# A fitted model's guesses (not simulated directly)

ML-DFT-r2SCAN gives CdZnSiO4 (Cmmm) an electronic permittivity by r2SCAN of 3.47.
ML-DFT-r2SCAN predicts that In4ZnSr5 (P4/mmm) has a shear modulus of 18.8 GPa.
ML-r2SCAN+rVV10 gives In38.7Si3.8O40.8N16.7 glass (remark: a learned potential made the glass) a Young's modulus of 108 GPa.
ML-DFT-HSE06 gives a lithium dopant on a magnesium site in NbMg2LaN4 (Pmn2_1) (remark: further charges may be stable) a transition level above valence band (0/-1) of 0.38 eV.
ML-DFT-r2SCAN predicts that amorphous SiO2/HfO2 with an oxide layer of 75% U and 25% Ra (remark: a learned potential made the glass; this method failed a lab check; the HfO2 is largely crystalline) has a threshold shift of -0.421 V.
ML-DFT-HSE06 gives Sr2Hf2Sn3Ge4O19 (P31c) a predicted band gap of 3.62 eV.
ML-DFT-r2SCAN predicts that the Pd2GdP2 (103) surface (I4/mmm) has a work function of 4.07 eV.
ML-DFT-HSE06 predicts that MoSc3Na4O8 (R-3m) has a predicted band gap of 3.12 eV.
ML-r2SCAN+rVV10 with HSE06 band edges predicts that the Bi2O2Se(103)/Rb2Se(110) heterojunction has a valence offset (film less substrate) of 0.16 eV.
an ML model of the study of a defect (r2SCAN+rVV10, against HSE06's band edges) predicts that a phosphorus dopant on a sulfur site in Hg2MgS3 (Imm2) (remark: further charges may be stable) has a defect's formation energy in mid-gap, under the growth that favours it of 1.52 eV.
ML-r2SCAN with HSE06 band edges gives interstitial Ar in GeO2 (P3121) (in the growth that favours it most) (remark: further charges may be stable) a formation energy with Fermi level in mid gap of 2.13 eV.
ML-DFT-r2SCAN predicts that Rh4WS3 (P4/mmm) has a plasma frequency of 4.04 eV.
ML-r2SCAN+rVV10 gives I-42m Zr3GeO8(101) on Im-3m Ta(100) (remark: this method failed a lab check) a work of separation of 2.99 J/m².
ML-r2SCAN with HSE06 band edges gives CaAg on top of AlGaN2(0001) (remark: this method failed a lab check) an electron barrier of 1.45 eV.
ML-r2SCAN+rVV10 gives the Co3GaTm4Te9 (110) surface (Cc) (remark: 4f levels left out) an ionization energy of 4.79 eV.
ML-r2SCAN+rVV10 with HSE06 band edges predicts that a film of Ta(110) on CaZrO3(001) has an electron barrier of 1.15 eV.